A fitted model's guesses for real and hypothetical materials (not simulated directly):

compound & functional & mass density (ρ) [g/cm³] \\
\hline
a-(SiO2)0.549(SrO)0.29(MgO)0.124(La2O3)0.036 & an ML model of a learned potential & 3.4 \\
a-(SiO2)0.742(Al2O3)0.258 & an ML model of a learned potential & 2.4 \\
a-(SiO2)0.882(Y2O3)0.075(MgO)0.043 & an ML model of a learned potential & 2.6 \\
a-(SiO2)0.6(TiO2)0.22(MgO)0.18 & an ML model of a learned potential & 2.6 \\